- rhombohedral Mg2TeSe in R3m: ML-HSE06 predicted least direct gap 2.64 eV
- tetragonal AlRbSiS4 in I-4: ML-r2SCAN+rVV10 predicted least direct gap 4.17 eV